Estimates for ideal, clean interfaces

compound	method	remark	result
Co2AlSi2 (11-20)/NdGa2 (10-11) junction	estimated r2SCAN+rVV10	-	work per unit area to separate the interface into two free surfaces 2.48 J/m²
Hf2Si (001)/monoclinic Al2O3 (100) junction	estimated r2SCAN+rVV10	this method failed a lab check: work of separation	work per unit area to separate the interface into two free surfaces 1.63 J/m²
HfB12 (111)/Ti2O3 (0001) junction	estimated r2SCAN+rVV10	-	work per unit area to separate the interface into two free surfaces 3.83 J/m²
Pnma Cr3C2(001) on Pnma TiB(001)	estimated r2SCAN+rVV10	-	work per unit area to separate the interface into two free surfaces 4.92 J/m²
P43212 ZnP2(001) on P4/mbm RbAlF4(001)	estimated r2SCAN+rVV10	-	work per unit area to separate the interface into two free surfaces 0.18 J/m²
I41/amd TiO2(101) on Ama2 Sr2SnS4(010)	estimated r2SCAN+rVV10	-	work per unit area to separate the interface into two free surfaces 0.66 J/m²
Pd3Sn (100)/TiIr3 (100) junction	estimated r2SCAN+rVV10	-	work per unit area to separate the interface into two free surfaces 5.66 J/m²
Fddd Ag2SO4(011) on Pbam Bi2Al4O9(100)	estimated r2SCAN+rVV10	-	work per unit area to separate the interface into two free surfaces 0.96 J/m²
P42/mnm RuO2(100) on P63/mmc AuSn(0001)	estimated r2SCAN+rVV10	-	work per unit area to separate the interface into two free surfaces 1.26 J/m²
Fm-3m Cs2SnCl6(110) on I-42m Cu2ZnGeS4(110)	estimated r2SCAN+rVV10	-	work per unit area to separate the interface into two free surfaces 0.24 J/m²
Ir (110)/Ir2Si (001) junction	estimated r2SCAN+rVV10	-	work per unit area to separate the interface into two free surfaces 5.55 J/m²
TiSi (210)/TaSb2 (10-1) junction	estimated r2SCAN+rVV10	-	work per unit area to separate the interface into two free surfaces 1.35 J/m²
tetragonal YSi2 (103)/Ac (110) junction	estimated r2SCAN+rVV10	-	work per unit area to separate the interface into two free surfaces 1.71 J/m²
Pm-3m HfRu(100) on Fm-3m Xe(111)	estimated r2SCAN+rVV10	this method failed a lab check: work of separation	work per unit area to separate the interface into two free surfaces 0.46 J/m²
PtS (100)/RbLuS2 (0001) junction	estimated r2SCAN+rVV10	-	work per unit area to separate the interface into two free surfaces 0.67 J/m²
PtCoO2 (0001)/SmSF (001) junction	estimated r2SCAN+rVV10	this method failed a lab check: work of separation	work per unit area to separate the interface into two free surfaces 2.68 J/m²
film of Au (001) on O-ended PdCoO2 (0001)	estimated r2SCAN+rVV10	this method has passed no lab check, and failed one on pairs that react	reversible work per unit area to separate the interface into two free surfaces 1.95 J/m²
Ta4N5 (100)/β-W (111) junction	estimated r2SCAN+rVV10	-	work per unit area to separate the interface into two free surfaces 4.7 J/m²
monoclinic MoO2 (100)/SnS2 (0001) junction	estimated r2SCAN+rVV10	this method failed a lab check: work of separation	work per unit area to separate the interface into two free surfaces 0.47 J/m²
Ta2Si (101)/CaZn2As2 (10-11) junction	estimated r2SCAN+rVV10	this method failed a lab check: work of separation	work per unit area to separate the interface into two free surfaces 1.97 J/m²
PdCoO2 (01-12)/Pd2B (101) junction	estimated r2SCAN+rVV10	-	work per unit area to separate the interface into two free surfaces 1.88 J/m²
Pm-3n Cr3Si(100) on P-62m Pt2Ge(10-10)	estimated r2SCAN+rVV10	-	work per unit area to separate the interface into two free surfaces 4.26 J/m²
P63/mmc Ti2InN(0001) on P4/mmm MnPt(110)	estimated r2SCAN+rVV10	-	work per unit area to separate the interface into two free surfaces 4.57 J/m²
Fm-3m Rb2O(111) on R-3m LiCoO2(0001)	estimated r2SCAN+rVV10	-	work per unit area to separate the interface into two free surfaces 1.46 J/m²
TiAl3 (101)/TiW (100) [bcc (100)] junction	estimated r2SCAN+rVV10	-	work per unit area to separate the interface into two free surfaces 3.72 J/m²
In (101)/K3As (0001) junction	estimated r2SCAN+rVV10	this method failed a lab check: work of separation	work per unit area to separate the interface into two free surfaces 0.7 J/m²
P63/mmc SrIn2P2(10-10) on I-42m Cu2ZnSiTe4(110)	estimated r2SCAN+rVV10	-	work per unit area to separate the interface into two free surfaces 0.54 J/m²
P-421c Pd4S(110) on Fm-3m MgS(100)	estimated r2SCAN+rVV10	this method failed a lab check: work of separation	work per unit area to separate the interface into two free surfaces 1.46 J/m²
Fm-3m LaS(100) on Fd-3m YIr2(100)	estimated r2SCAN+rVV10	-	work per unit area to separate the interface into two free surfaces 2.08 J/m²
R-3m RbDyO2(10-14) on P63mc CuI(11-20)	estimated r2SCAN+rVV10	-	work per unit area to separate the interface into two free surfaces 0.56 J/m²
Ag (110)/CaCN2 (11-20) junction	estimated r2SCAN+rVV10	this method failed a lab check: work of separation	work per unit area to separate the interface into two free surfaces 0.71 J/m²
Im-3m Fe(100) on Fd-3m C(111)	estimated r2SCAN+rVV10	this method failed a lab check: work of separation	work per unit area to separate the interface into two free surfaces 4.4 J/m²